Formula & Space group & Method & Longitudinal sound speed [km/s] \\
\hline
Ta$_{2}$TiSe$_{2}$S$_{4}$ & R3m & ML-r²SCAN+rVV10 & 3.62 \\
RuPd$_{7}$ & Fm-3m & ML-DFT (r2SCAN) & 4.85 \\